Properties predicted by machine learning (not first-principles results)

## (001) Zn<sub>3</sub>(VO<sub>4</sub>)<sub>2</sub> surface (#6), from the bulk band edges
ML-HSE06 hybrid DFT results
ionization potential (IP): 8.18 eV

## (011) CaGe<sub>2</sub>O<sub>4</sub> surface (#74), from the bulk band edges
ML-r2SCAN meta-GGA results
ionization potential (IP): 3.93 eV

## (110) K<sub>3</sub>SbS<sub>4</sub> surface (#217), from the bulk band edges
ML-r2SCAN+rVV10 results
ionization potential (IP): 4.36 eV

## BeMgF4 (Cmc21), (010) surface, from the bulk band edges
ML-r2SCAN meta-GGA results
ionization potential (IP): 10.07 eV

## Zr2CO6 (P-1), (02-1) surface, from the bulk band edges
ML-r2SCAN meta-GGA results
ionization potential (IP): 7.37 eV

## Rb2NiO3 (Cmcm), (010) surface, from the bulk band edges
ML-HSE06 hybrid DFT results
ionization potential (IP): 3.82 eV

## (130) Sr<sub>2</sub>BeZrS<sub>5</sub> surface (#36), from the bulk band edges
ML-r2SCAN meta-GGA results
ionization potential (IP): 5.63 eV

## (010) Nd<sub>2</sub>As<sub>4</sub>O<sub>9</sub> surface (#2), from the bulk band edges
ML-HSE06 hybrid DFT results
remark: 4f levels left out
ionization potential (IP): 6.57 eV

## Cs2SnCl6 (Fm-3m), (110) surface, from the bulk band edges
ML-r2SCAN+rVV10 results
ionization potential (IP): 7.72 eV

## (110) SrCd<sub>4</sub>Ge<sub>2</sub>Te<sub>7</sub> surface (#82), from the bulk band edges
ML-r2SCAN+rVV10 results
ionization potential (IP): 4.93 eV

## (001) Cs<sub>2</sub>AgNbS<sub>4</sub> surface (#70), from the bulk band edges
ML-r2SCAN meta-GGA results
ionization potential (IP): 4.82 eV

## (110) Na<sub>4</sub>FeO<sub>3</sub> surface (#9), from the bulk band edges
ML-HSE06 hybrid DFT results
ionization potential (IP): 2.89 eV

## Sr2TaN3 (Cmc21), (110) surface, from the bulk band edges
ML-r2SCAN meta-GGA results
ionization potential (IP): 2.87 eV

## Sr3Bi4O9 (P21/m), (001) surface, from the bulk band edges
ML-r2SCAN meta-GGA results
ionization potential (IP): 4.70 eV

## NiAu(CN)4 (Cmcm), (110) surface, from the bulk band edges
ML-HSE06 hybrid DFT results
ionization potential (IP): 7.82 eV

## (31-2) K<sub>2</sub>PbO<sub>2</sub> surface (#15), from the bulk band edges
ML-HSE06 hybrid DFT results
ionization potential (IP): 3.85 eV